Surrogate-model predictions for materials that may not exist.

ML-r2SCAN+rVV10 run on triclinic Nb2V14Hg4PoTe19 in P1, #1 finished: shear modulus = 18 GPa
ML-r2SCAN+rVV10 run on hexagonal Nb6MnAs2 in P-62m, #189 finished: shear modulus = 85 GPa
ML-r2SCAN+U run on rhombohedral Zn3MoO6 in R3, #146 finished: shear modulus = 45 GPa
ML-r2SCAN+rVV10 run on orthorhombic La4Y4Bi3PSe4 in Imm2, #44 finished: shear modulus = 40 GPa
ML-DFT-r2SCAN run on monoclinic LiGeAsS3 in P2_1/c, #14 finished: shear modulus = 13 GPa
ML-r2SCAN+rVV10 run on YAlTe3 in Cc finished: shear modulus = 13 GPa
ML-r2SCAN+rVV10 run on trigonal V3Se2S4 in P3m1, #156 finished: shear modulus = 27 GPa
ML-DFT-r2SCAN run on monoclinic SrIrO4 in P2/c, #13 finished: shear modulus = 32 GPa
ML-DFT-r2SCAN run on tetragonal Sc3Ga2Al in P4/mmm, #123 finished: shear modulus = 40 GPa
ML-DFT-r2SCAN run on tetragonal Sn4Cd9 in I4/mmm, #139 finished: shear modulus = 10 GPa
ML-DFT-r2SCAN run on tetragonal Ba3Co2Ni18P8 in I4/mcm, #140 finished: shear modulus = 57 GPa
ML-DFT-r2SCAN run on orthorhombic LaZrCu10 in Pmmm, #47 finished: shear modulus = 43 GPa
ML-r2SCAN+rVV10 run on Cs3NaNbGeAtO9 in P-4 finished: shear modulus = 19 GPa
ML-DFT-r2SCAN run on orthorhombic Ta4NbW3 in Pmmm, #47 finished: shear modulus = 66 GPa
ML-DFT-r2SCAN run on La3Ir2TeZn3 in P-62m finished: shear modulus = 28 GPa
ML-DFT-r2SCAN run on AlGaFe2Ni6Rh2 in P1 finished: shear modulus = 80 GPa
ML-DFT-r2SCAN run on orthorhombic Cs3SrPtBi in Pmn2_1, #31 finished: shear modulus = 6 GPa
ML-DFT-r2SCAN run on tetragonal Pr7Ge3As18Rh28 in P4_2/mnm, #136 finished: shear modulus = 63 GPa
ML-DFT-r2SCAN run on triclinic K2Hg(TeO3)2 in P-1, #2 finished: shear modulus = 12 GPa
ML-DFT-r2SCAN run on monoclinic BaSb2 in P2_1/c, #14 finished: shear modulus = 15 GPa
ML-DFT-r2SCAN run on cubic La2Mg3Ge6 in F-43m, #216 finished: shear modulus = 34 GPa
ML-DFT-r2SCAN run on Bi2MgRhO6 in P21/c finished: shear modulus = 64 GPa
ML-r2SCAN+U run on Cu5Al3F24 in C2/m finished: shear modulus = 48 GPa
ML-DFT-r2SCAN run on tetragonal Ti5WIn2 in I4/mmm, #139 finished: shear modulus = 60 GPa